Q: What does ML-DFT-r2SCAN give for Li4Mg4AlIn3P8 [Amm2]?
A: The electronic permittivity by r2SCAN is 7.79.

Q: What does ML-DFT-HSE06 give for Li2SnCl6 [P42/mnm]?
A: The electronic permittivity is 3.05.